Surrogate-model predictions

formula, method, remark, work of separation per unit area [J/m^2]
P-3m1 La2O3(0001) on Pnma SrGd2O4(001), estimated r2SCAN+rVV10, -, 1.24
TmTl (100) [Pm-3m]/ZnSnF6 (11-20) [R-3], estimated r2SCAN+rVV10, this method failed a lab check: work of separation, 4.37